Formula  Method  Remark  Electron barrier from the first layer into the second [eV]
junction between β-Al1.5In0.25Ga0.25O3 and β-(AlxGa1−x)2O3 (x = 0.375), pseudomorphic on β-AlIn0.25Ga0.75O3(001)  an ML model of a dielectric-dependent hybrid with spin–orbit coupling  this method failed a lab check  -0.23